Estimated by a model fitted to DFT

We ran ML-predicted HSE06 on molybdenum at a hafnium site beside a Li_Hf substitution in monoclinic HfO2 (space group P21/c) and found that its fixed-charge binding energy for Li_Hf(-3) + Mo_Hf(+2) → Li_Hf–Mo_Hf(-1) is 1.78 eV.
We ran ML-estimated HSE06 on a complex of P in place of one O atom and a Zr atom occupying an Al site in α-Al2O3 and found that its complex binding energy, P_O(+2) + Zr_Al(+1) → P_O–Zr_Al(+3) is -0.34 eV.